{"formula": "ErSc₂Pt₉", "sg": "P4/mmm, no. 123", "xc": "ML-DFT (r2SCAN)", "lowest plasmon energy [eV]": 13.7}
{"formula": "Y₂CdNiC₂N₂", "sg": "P4₂/n, no. 86", "xc": "ML-DFT (r2SCAN)", "reflectivity for light of wavelength 650 nm [%]": 35.8}
{"formula": "Zr₅Sb", "sg": "C2/m, no. 12", "xc": "ML-DFT (r2SCAN)", "imaginary part of the interband dielectric function at 3 eV": 16.0}
{"formula": "CoSi₂(110) on Ag₃Sn(001)", "xc": "ML-r²SCAN+rVV10", "Φ(film) − Φ(substrate) [eV]": 0.57}
{"formula": "BaIr₂Zn", "sg": "R-3m, no. 166", "xc": "ML-DFT (r2SCAN)", "real part ε_1 of the complex permittivity for 633 nm light": 1.5}
{"formula": "Sr₃Ir₂Al₄", "sg": "C2/m, no. 12", "xc": "ML-DFT (r2SCAN)", "fraction of incident sunlight absorbed by an opaque specimen [%]": 45.6}
{"formula": "NbFeO₄ (301)", "sg": "C2/c, no. 15", "xc": "ML-DFT (r2SCAN)", "direction-averaged surface stress (tensile positive) [N/m]": 1.21}
{"formula": "BaCeMo₂N₆", "sg": "Amm2, no. 38", "xc": "ML-DFT (r2SCAN)", "electron effective mass along [001] [m₀]": 2.17}
{"formula": "SrGa", "sg": "Pm-3m, no. 221", "xc": "ML-DFT (r2SCAN)", "heat capacity per unit mass at constant volume and 298 K [kJ/(kg K)]": 0.311}
{"formula": "V₃Mg", "sg": "Pm-3n, no. 223", "xc": "ML-r²SCAN+rVV10", "lowest energy among non-FM spin configurations, referenced to FM [meV per magnetic atom]": -89}
{"formula": "Au₅Ta₄Ga", "sg": "P4/mmm, no. 123", "xc": "ML-DFT (r2SCAN)", "rms Fermi velocity ⟨v_F²⟩^(1/2) [×10⁵ m/s]": 6.23}
{"formula": "Nd₃MnAlTe₇", "sg": "P6₃, no. 173", "xc": "ML-r²SCAN and HSE06", "largest electromechanical coupling k_t² [%]": 13.17}
{"formula": "NiSn₅S₈", "sg": "F-43m, no. 216", "xc": "ML-DFT (r2SCAN)", "reflectivity for light of wavelength 450 nm [%]": 29.8}
{"formula": "Mg₁₁(CN₂)₂N₆", "sg": "P4₂/mnm, no. 136", "case": "at a temperature of 300 K", "xc": "ML-DFT (r2SCAN)", "phononic part of the thermal conductivity [W/m-K]": 5.6}
{"formula": "Sr₂InO₃Br", "sg": "P4/nmm, no. 129", "xc": "ML-DFT (r2SCAN)", "atomisation energy per atom [eV per atom]": 4.76}
{"formula": "PtAlSeTe", "sg": "I2₁2₁2₁, no. 24", "xc": "ML-hybrid DFT (HSE06)", "estimated lowest direct bandgap including spin-orbit interaction [eV]": 0.84}
{"formula": "La₂Ru₃PdGe₄", "sg": "P-4m2, no. 115", "xc": "ML-DFT (r2SCAN)", "reflectivity for light of wavelength 650 nm [%]": 47.8}
{"formula": "K2Pb(OH)6", "sg": "R-3", "case": "(0001) surface", "xc": "ML-DFT (r2SCAN)", "estimated E_g(surface) [eV]": 2.87}
{"formula": "Y6PdP2S3", "sg": "C2/m", "xc": "ML-DFT (r2SCAN)", "rms Fermi velocity ⟨v_F²⟩^(1/2) [×10⁵ m/s]": 3.68}
{"formula": "monazite-structured LaPO₄(010) covered by Fe(110)", "xc": "ML-r²SCAN+rVV10", "remark": "this method failed a lab check", "work of adhesion (capped at twice the metal surface energy) [J m-2]": 0.83}
{"formula": "BaVTe₃", "sg": "Cc, no. 9", "xc": "ML-DFT (r2SCAN)", "phonon free energy at 298 K [meV atom⁻¹]": -66}
{"formula": "Sr(111) on MoN(10−11) (δ-MoN structure)", "xc": "ML-r²SCAN+rVV10", "metal–substrate distance [angstrom]": 2.06}
{"formula": "La₂As₃Ca₄Ga", "sg": "P-4m2, no. 115", "xc": "ML-DFT (r2SCAN)", "imaginary part of the interband dielectric function at 0.5 eV": 14.7}
{"formula": "La3ZnGa2", "sg": "P3", "xc": "ML-DFT (r2SCAN)", "elastic modulus (E) [GPa]": 61}